Estimates from a network trained on simulations for known or invented materials (not calculations).

At the ML-DFT (r2SCAN) level, V$_4$SbF$_8$ (I-4m2) shows a cohesive energy including spin-orbit coupling of 4.69 eV/atom.
According to ML-DFT (r2SCAN), HfLiSc$_2$N (P4/mmm) has a cohesive energy including spin-orbit coupling of 4.89 eV/atom.
At the ML-DFT (r2SCAN) level, Os$_3$NiZn$_2$Si$_4$ (P-4m2) shows a cohesive energy including spin-orbit coupling of 5.15 eV/atom.
According to ML-DFT (r2SCAN), Bi4Pd3Rh7Se11 (P-3m1) has a cohesive energy including spin-orbit coupling of 3.78 eV/atom.
At the ML-DFT (r2SCAN) level, Pt$_4$TiCa$_2$Si$_3$ (P-4m2) shows a cohesive energy including spin-orbit coupling of 5.37 eV/atom.
According to ML-DFT (r2SCAN), Zr8C4Bi (C2/m) has a cohesive energy including spin-orbit coupling of 6.60 eV/atom.
According to ML-r2SCAN+rVV10, Sr3RhSb2 (Pnma) has a cohesive energy including spin-orbit coupling of 3.80 eV/atom.
At the ML-r2SCAN+rVV10 level, Ac$_2$LaLi$_3$S$_6$ (C2/m) shows a cohesive energy including spin-orbit coupling of 5.01 eV/atom.
According to ML-DFT (r2SCAN), Ga$_8$In$_3$O (R3m) has a cohesive energy including spin-orbit coupling of 2.72 eV/atom.
At the ML-DFT (r2SCAN) level, TaWRbS$_6$ (Ima2) shows a cohesive energy including spin-orbit coupling of 4.75 eV/atom.
At the ML-DFT (r2SCAN) level, Pd6Mg5Ba (Immm) shows a cohesive energy including spin-orbit coupling of 3.55 eV/atom.
According to ML-DFT (r2SCAN), Pr4Sb2O9 (Pccn) has a cohesive energy including spin-orbit coupling of 6.02 eV/atom.
According to ML-DFT (r2SCAN), Cu$_2$PdY$_2$ (C2/m) has a cohesive energy including spin-orbit coupling of 4.47 eV/atom.
At the ML-r2SCAN+rVV10 level, La$_5$AsTe$_4$ (I4) shows a cohesive energy including spin-orbit coupling of 5.13 eV/atom.
At the ML-DFT (r2SCAN) level, Bi$_2$InZr$_6$ (P-62m) shows a cohesive energy including spin-orbit coupling of 4.75 eV/atom.
At the ML-DFT (r2SCAN) level, Mg$_{19}$Sc$_4$Ca$_6$ (F-43m) shows a cohesive energy including spin-orbit coupling of 2.19 eV/atom.